# Predictions of a model fitted to DFT for real and hypothetical materials

formula; symmetry; system; functional; result
Ca2 La2 Mg1 O12 Ti3; P1; -; ML-r²SCAN; isotropic average of the lattice thermal conductivity tensor at 300 K without isotopic disorder (phonon Boltzmann equation, r2SCAN meta-GGA) 2.44 W m⁻¹ K⁻¹
Nb1 O8 Te2 Y1; Cmce; at 300 K; ML-r²SCAN; isotopically pure lattice thermal conductivity 2.61 W m⁻¹ K⁻¹
Li5 Mn5 O12; C2/m; at 300 K; ML-r²SCAN+U; isotopically pure lattice thermal conductivity 6.6 W m⁻¹ K⁻¹
Ba2Ge4Te3Se7; Cc; -; ML-r²SCAN+rVV10; isotropic average of the lattice thermal conductivity tensor at 300 K without isotopic disorder (phonon Boltzmann equation, r2SCAN meta-GGA) 0.297 W m⁻¹ K⁻¹